# Neural-network predictions

- Fm-3m Cu(111) on P63/mmc Zr2N2S(0001): ML-r²SCAN+rVV10 with HSE06 band edges (remark: this method failed a lab check) φBp 1.50 eV